Values estimated by a neural network for possibly hypothetical materials (not first-principles results)

Au2BaP4 (space group Fddd, orthorhombic), N on the P site (NP) by ML-DFT-HSE06 (remark: further charges may be stable) → (+/0) level relative to the valence band maximum 0.02 eV